Approximate values from a learned model for known or invented materials (not simulated directly):

Q: What does ML-r2SCAN+rVV10 with HSE06 band edges give for a cubic tantalum(110) contact on tetragonal bismuth oxytelluride (112) (remark: this method failed a lab check)?
A: The p-type SBH is 0.74 eV.